## HfZrTi2O8 (P1)
ML-r2SCAN results
remark: without LO-TO splitting
highest zone-center phonon: 799 cm⁻¹

## BeSnSb2 (I-42d, #122), neutral point defect V_Sb, in the antimony-rich limit
ML-r2SCAN results
formation energy: 2.07 eV

## amorphous La16.4Sr9.2Zr7.3Ta5.4O61.8
ML-r²SCAN+rVV10 results
remark: a learned potential made the glass
Young's modulus: 81 GPa

## LiBeGaO3 (P2_1/c, #14)
ML-PBE0 results
electronic permittivity: 2.93

## TaFeIrPt (Pmmm, #47)
ML-r2SCAN results
phonon-limited resistivity at 300 K: 12.8 μΩ cm

## amorphous Si21.7W5.5Al5.2O67.6
ML-r²SCAN+rVV10 results
remark: a learned potential made the glass
formation energy: -2.79 eV/atom

## W7Rh2Al (P4/mmm, #123)
ML-r2SCAN results
phonon-limited resistivity at 300 K: 23.5 μΩ cm

## PtSn2/ZnSe (001)
ML-r²SCAN with HSE06 band edges results
remark: this method failed a lab check
electron barrier: 1.15 eV

## amorphous nickel-copper-phosphorus (16 at.% Ni, 15 at.% Cu and 69 at.% P)
ML-r2SCAN results
remark: a learned potential made the glass
formation energy: -0.01 eV/atom

## Ra7MgPt4O12 (P-3, #147)
ML-r2SCAN results
electron effective mass: 1.40 electron masses

## amorphous Ge14Sn7Bi44Se35
ML-r2SCAN results
remark: a learned potential made the glass
static dielectric constant: 33.7

## Ni2(O3)(PO4) (Pmn2_1, #31)
ML-r²SCAN+U results
hole mass: 7.2 m_e

## YAl11Cu6Ir2 (Immm)
ML-r2SCAN results
phonon-limited resistivity at 300 K: 15.2 μΩ cm

## K0.5Ag0.5NbO3/SrSnO3 on SrTiO3(001)
an ML model of a dielectric-dependent hybrid with spin–orbit coupling results
remark: this method failed a lab check
electron barrier from the first layer into the second: 0.99 eV

## amorphous Hf54Al25Ta21 oxide
ML-r²SCAN+rVV10 results
remark: a learned potential made the glass
density: 7.96 g/cm³

## La3InSe6 (P2_12_12, #18), In_La–La_In double antisite, charge: 0
ML-r2SCAN results
energy to exchange two nearby atoms: 1.78 eV